Neural-network predictions for materials that may not exist

ML-r²SCAN run on a-ZrO2 with a largely disordered La3Ir metal gate (remark: a learned potential made the glass; this method failed a lab check) finished: effective workfunction Φ_eff = 3.53 eV
ML-r²SCAN run on Ni3Cu on amorphous ZrO2 (remark: a learned potential made the glass; this method failed a lab check) finished: effective workfunction Φ_eff = 4.30 eV
ML-r²SCAN run on a-ZrO2 with a crystalline Ta3ZrC4 metal gate, interfacial oxygen 2 nm⁻² (remark: a learned potential made the glass; this method failed a lab check) finished: effective workfunction Φ_eff = 4.38 eV
ML-r²SCAN run on a-HfO2 with a crystalline Mo3NbC4 metal gate (remark: a learned potential made the glass; this method failed a lab check) finished: effective workfunction Φ_eff = 4.31 eV
ML-r²SCAN run on a-Al2O3 with a Ga3Ti metal gate (remark: a learned potential made the glass; this method failed a lab check) finished: effective workfunction Φ_eff = 4.09 eV
ML-r²SCAN run on largely disordered Os3V on amorphous Al2O3 (remark: a learned potential made the glass; this method failed a lab check) finished: effective workfunction Φ_eff = 4.68 eV
ML-r²SCAN run on WSi3 on amorphous Al2O3 (remark: a learned potential made the glass; this method failed a lab check) finished: effective workfunction Φ_eff = 4.19 eV
ML-r²SCAN run on crystalline Ti3ScC4 on amorphous Al2O3 (remark: a learned potential made the glass; this method failed a lab check) finished: effective workfunction Φ_eff = 3.63 eV
ML-r²SCAN run on a-HfO2 with a Ta3Re metal gate (remark: a learned potential made the glass; this method failed a lab check) finished: effective workfunction Φ_eff = 3.76 eV
ML-r²SCAN run on a-ZrO2 with a crystalline AlTiN2 metal gate (remark: a learned potential made the glass; this method failed a lab check) finished: effective workfunction Φ_eff = 3.52 eV
ML-r²SCAN run on a-HfO2 with a crystalline WHf metal gate (remark: a learned potential made the glass; this method failed a lab check) finished: effective workfunction Φ_eff = 3.65 eV
ML-r²SCAN run on a-ZrO2 with a NiZr metal gate, interfacial oxygen 4.5 nm⁻² (remark: a learned potential made the glass; this method failed a lab check) finished: effective workfunction Φ_eff = 3.66 eV
ML-r²SCAN run on largely disordered AuTl on amorphous HfO2 with 4.5 O/nm² between them (remark: a learned potential made the glass; this method failed a lab check) finished: effective workfunction Φ_eff = 5.53 eV
ML-r²SCAN run on a-ZrO2 with a Ta3Cu metal gate (remark: a learned potential made the glass; this method failed a lab check) finished: effective workfunction Φ_eff = 3.97 eV
ML-r²SCAN run on a-Al2O3 with a crystalline NbZrC2 metal gate (remark: a learned potential made the glass; this method failed a lab check) finished: effective workfunction Φ_eff = 3.92 eV
ML-r²SCAN run on a-Al2O3 with a crystalline NbVN2 metal gate, interfacial oxygen 4.5 nm⁻² (remark: a learned potential made the glass; this method failed a lab check) finished: effective workfunction Φ_eff = 5.43 eV
ML-r²SCAN run on largely disordered Al3Hf on amorphous HfO2 with 2 O/nm² between them (remark: a learned potential made the glass; this method failed a lab check) finished: effective workfunction Φ_eff = 3.59 eV
ML-r²SCAN run on a-SiO2 with a TaNb metal gate (remark: a learned potential made the glass; this method failed a lab check) finished: effective workfunction Φ_eff = 3.97 eV
ML-r²SCAN run on a-ZrO2 with a crystalline TaGaN2 metal gate, interfacial oxygen 7 nm⁻² (remark: a learned potential made the glass; this method failed a lab check) finished: effective workfunction Φ_eff = 4.66 eV
ML-r²SCAN run on a-ZrO2 with a crystalline Ti3Ta metal gate, interfacial oxygen 4.5 nm⁻² (remark: a learned potential made the glass; this method failed a lab check) finished: effective workfunction Φ_eff = 3.61 eV
ML-r²SCAN run on a-SiO2 with an Au3Be metal gate (remark: a learned potential made the glass; this method failed a lab check) finished: effective workfunction Φ_eff = 4.40 eV
ML-r²SCAN run on a-HfSiO4 with a Co3In metal gate, interfacial oxygen 2 nm⁻² (remark: a learned potential made the glass; this method failed a lab check) finished: effective workfunction Φ_eff = 4.73 eV
ML-r²SCAN run on a-Al2O3 with a crystalline Ag3Ti metal gate, interfacial oxygen 2 nm⁻² (remark: a learned potential made the glass; this method failed a lab check) finished: effective workfunction Φ_eff = 4.35 eV
ML-r²SCAN run on crystalline MoPtN2 on amorphous Al2O3 with 7 O/nm² between them (remark: a learned potential made the glass; this method failed a lab check) finished: effective workfunction Φ_eff = 6.06 eV
ML-r²SCAN run on largely disordered VBe on amorphous HfO2 (remark: a learned potential made the glass; this method failed a lab check) finished: effective workfunction Φ_eff = 3.78 eV
ML-r²SCAN run on a-Al2O3 with a PtCd metal gate (remark: a learned potential made the glass; this method failed a lab check) finished: effective workfunction Φ_eff = 4.29 eV
ML-r²SCAN run on a-Al2O3 with a crystalline W3YC4 metal gate, interfacial oxygen 2 nm⁻² (remark: a learned potential made the glass; this method failed a lab check) finished: effective workfunction Φ_eff = 4.26 eV
ML-r²SCAN run on a-HfSiO4 with an IrSn metal gate (remark: a learned potential made the glass; this method failed a lab check) finished: effective workfunction Φ_eff = 4.56 eV
ML-r²SCAN run on a-Al2O3 with a crystalline W3AlC4 metal gate (remark: a learned potential made the glass; this method failed a lab check) finished: effective workfunction Φ_eff = 4.05 eV
ML-r²SCAN run on a-Al2O3 with a Sr3Si metal gate (remark: a learned potential made the glass; this method failed a lab check) finished: effective workfunction Φ_eff = 3.20 eV
ML-r²SCAN run on a-SiO2 with a crystalline YZrN2 metal gate (remark: a learned potential made the glass; this method failed a lab check) finished: effective workfunction Φ_eff = 3.05 eV
ML-r²SCAN run on crystalline Ta3ZrC4 on amorphous ZrO2 with 7 O/nm² between them (remark: a learned potential made the glass; this method failed a lab check) finished: effective workfunction Φ_eff = 3.74 eV